Estimates, from a fitted model

# ML-estimated band gap [electronvolts]; ML-estimated formation enthalpy [eV/atom]; ML-estimated thermal conductivity [W/m·K]
Pb0.9Sr0.1Te, 0.44 -0.48 1.26
KEuSiTe4, 1.21 -1.0 0.77
Bi1.94Cu0.06S3, 1.10 -0.31 0.80
InP0.9Sb0.1, 1.12 -0.32 14.0
Ca0.6Sr2.4B2N4, 3.40 -1.2 2.46
Na0.5GePb1.75S3.9Pd0.1, 1.89 -0.58 0.58
Hf0.9Sn0.1Se2, 1.07 -1.4 3.42
SrZnSnS4, 2.86 -1.2 1.19
Cu1.65Ag0.15S, 1.81 -0.25 0.75
Pb0.25Co0.75Cl2, 3.66 -1.1 1.22
SrMg2V2O8, 3.27 -2.9 2.57
NaBiSi2S6, 1.94 -0.76 0.87
Bi1.88Sb0.12O3, 2.94 -1.2 1.00
CdP1.9As0.1, 1.93 -0.20 3.07
Li0.15Ag0.85Br, 2.62 -0.68 0.337
BaH2C2O6, 6.41 -1.8 1.47
NaY(S2O5)2, 4.59 -1.9 1.66
Cu1.8Ag0.2CdSiSe4, 1.89 -0.48 1.10
CsAsSe6, 1.74 -0.38 0.56
CoS2O3, 3.41 -1.1 3.29
BaSnN2, 1.74 -0.52 6.3
As0.9P0.1, 0.59 0.00 3.73
K2SiI2Br4, 2.89 -1.3 0.408
SbSe0.8S0.2I, 1.66 -0.28 0.72
BaTiN2, 1.64 -1.5 5.4
FeGa0.02Si0.98, 0.15 -0.39 10.0
ZnO0.97Te0.03, 2.98 -1.8 18.2
MgCo2Se4, 0.64 -0.61 2.70
Sr2GdTaO6, 4.66 -3.5 2.50
VLi(SLi3)·H2Li, 1.68 -0.68 3.48
AlVTe1.96W0.04O8, 2.84 -2.0 2.04
Mg2FeIO3, 2.23 -2.2 3.39